Rough figures, taken from calculations and perturbed at random

Crystal, Case, Method, Binding energy of the complex for (C_{O}-Sn_{Hf})•• formed from C_{O}•• + Sn_{Hf}× (positive if bound) [eV]
m-hafnium oxide, C substitutional on O adjacent to a Sn substitutional on Hf (CO–SnHf), approximate HSE06, 1.27